Estimated by a model fitted to DFT

Calculations on a film of cubic NaBr (100) on tetragonal BaTe$_3$ (001) with ML-predicted r2SCAN+rVV10 yield a work of separation of 0.17 J/m². Calculations on Pnma Ni3B(010) on P-6m2 WC(11-20) with ML-predicted r2SCAN+rVV10 yield a work of separation of 5.03 J/m². With ML-predicted r2SCAN+rVV10, we obtain for a film of cubic TaN (100) on L12 CuAu$_3$ (100) a work of separation of 2.3 J/m². Calculations on Im-3m Na(100) on I-4 ZnAl2Te4(100) with ML-predicted r2SCAN+rVV10 (remark: this method failed a lab check: work of separation) yield a work of separation of 0.9 J/m². Calculations on a film of CsCl-type HoHg (100) on tetragonal TiAl$_3$ (112) with ML-predicted r2SCAN+rVV10 yield a work of separation of 2.61 J/m². With ML-predicted r2SCAN+rVV10, we obtain for a film of hexagonal Ru (10$\bar{1}$0) on hexagonal ZrNi$_3$ (10$\bar{1}$1) a work of separation of 5.13 J/m². With ML-predicted r2SCAN+rVV10, we obtain for a film of β-WP$_2$ (010) on enargite-type Cu$_3$PSe$_4$ (010) (remark: this method failed a lab check: work of separation) a work of separation of 0.58 J/m². With ML-predicted r2SCAN+rVV10, we obtain for a film of cubic Laves phase YPt$_2$ (110) on WC-type MoP (10$\bar{1}$1) a work of separation of 3.21 J/m². With ML-predicted r2SCAN+rVV10, we obtain for a film of tetragonal MoSi$_2$ (001) on cubic BaNbO$_3$ (110) a work of separation of 1.68 J/m². Calculations on TiAl (101)/TaC (001) with ML-predicted r2SCAN+rVV10 (remark: this method has passed no lab check, and failed one on pairs that react) yield a work of separation of 2.73 J/m². Calculations on P21/c NdSe2(100) on Pbca PdSe2(001) with ML-predicted r2SCAN+rVV10 yield a work of separation of 0.62 J/m². Calculations on a film of monoclinic MoO$_2$ (010) on hexagonal La (0001) with ML-predicted r2SCAN+rVV10 yield a work of separation of 2.92 J/m². With ML-predicted r2SCAN+rVV10, we obtain for a film of hexagonal NbSi$_2$ (10$\bar{1}$1) on tetragonal CdAs$_2$ (100) (remark: this method failed a lab check: work of separation) a work of separation of 1.72 J/m². Calculations on a film of CsCl-type TbZn (110) on hexagonal Hf$_5$Ge$_3$ (10$\bar{1}$0) with ML-predicted r2SCAN+rVV10 yield a work of separation of 2.97 J/m². With ML-predicted r2SCAN+rVV10, we obtain for Cmcm YGe(111) on P-6m2 MoP(10-10) a work of separation of 2.13 J/m². With ML-predicted r2SCAN+rVV10, we obtain for a film of orthorhombic Bi$_2$O$_2$S (110) on tetragonal K$_2$MgH$_4$ (001) a work of separation of 0.46 J/m². Calculations on a film of hexagonal ZnO (0001)B on cubic C (111) with ML-predicted r2SCAN+rVV10 yield a work of separation of 3.87 J/m². With ML-predicted r2SCAN+rVV10, we obtain for a film of hexagonal ScB$_2$ (10$\bar{1}$1) on cubic Ni$_3$Ge (111) a work of separation of 3.67 J/m². With ML-predicted r2SCAN+rVV10, we obtain for a film of TiO$_2$ (101) (P4$_2$/mnm) on orthorhombic PtF$_4$ (010) a work of separation of 1.02 J/m². Calculations on a film of hexagonal LaZn$_5$ (0001) on hexagonal Nb$_5$N$_6$ (0001) with ML-predicted r2SCAN+rVV10 yield a work of separation of 2.71 J/m². With ML-predicted r2SCAN+rVV10, we obtain for a film of tetragonal Ca$_4$Sb$_2$O (001) on CaFe2O4-type SrIn$_2$O$_4$ (001) a work of separation of 1.02 J/m². Calculations on Pm-3m HfIr3(100) on I-42d MgGeP2(100) with ML-predicted r2SCAN+rVV10 (remark: this method failed a lab check: work of separation) yield a work of separation of 4.03 J/m². With ML-predicted r2SCAN+rVV10, we obtain for a film of orthorhombic Nb$_2$C (100) on rhombohedral Ti$_2$O$_3$ (0001) a work of separation of 3.73 J/m². Calculations on a film of orthorhombic Cu$_3$Ge (100) on rhombohedral NdAlO$_3$ (10$\bar{1}$1) with ML-predicted r2SCAN+rVV10 (remark: this method failed a lab check: work of separation) yield a work of separation of 0.76 J/m². Calculations on a film of cubic V$_3$Ge (110) on trigonal SiO$_2$ (01$\bar{1}$1) with ML-predicted r2SCAN+rVV10 (remark: this method failed a lab check: work of separation) yield a work of separation of 2.77 J/m². With ML-predicted r2SCAN+rVV10, we obtain for a film of α-MoGe$_2$ (001) on half-Heusler YPtSb (110) (remark: this method failed a lab check: work of separation) a work of separation of 2.35 J/m². With ML-predicted r2SCAN+rVV10, we obtain for a film of cubic ZrC (100) on orthorhombic Ca$_3$VN$_3$ (001) (remark: this method failed a lab check: work of separation) a work of separation of 2.38 J/m². With ML-predicted r2SCAN+rVV10, we obtain for I4/m Ti5Te4(100) on P-3m1 Li2CeP2(0001) (remark: this method failed a lab check: work of separation) a work of separation of 0.27 J/m². Calculations on a film of α-Ta (110) on ε-GaSe (0001) with ML-predicted r2SCAN+rVV10 (remark: this method failed a lab check: work of separation) yield a work of separation of 1.76 J/m². Calculations on a film of rhombohedral KLuS$_2$ (10$\bar{1}$4) on rhombohedral BiI$_3$ (01$\bar{1}$2) with ML-predicted r2SCAN+rVV10 yield a work of separation of 0.48 J/m². Calculations on a film of α-Al (100) on cubic K$_2$Se (110) with ML-predicted r2SCAN+rVV10 (remark: this method failed a lab check: work of separation) yield a work of separation of 0.56 J/m². Calculations on a film of rhombohedral GeTe (11$\bar{2}$0) on cubic SrO (100) with ML-predicted r2SCAN+rVV10 yield a work of separation of 0.4 J/m².